PdIrNiTi [Pmmm, #47] by ML-DFT (r2SCAN) → ωp,max 4.45 eV
CuGaMoO5 [P21/c] by ML-r²SCAN+U and HSE06 → integrated intensity of the strongest infrared absorption band 1325 km/mol
Cu₂Pt₈Co [C2/m, #12] by ML-DFT (r2SCAN) → absorption cross section per particle volume (C_abs/V) for a small sphere immersed in water, 700 to 1350 nm 2.48 μm²/μm³
Au₆Ag₈Sc₇Mg₃₈ [Cmcm, #63] by ML-DFT (r2SCAN) → ρ0 × λ 21.3 ×10⁻¹⁶ Ω m²